Estimated by a model fitted to DFT

Task: estimate the surrogate HSE06 result for the Cd-on-In substitution paired with the As_In substitutional defect at nearest-neighbour distance in zinc-blende InP (F-43m) (remark: shallow levels aren't counted).
Answer: 0/-1 charge-state transition energy above the VBM 1.18 eV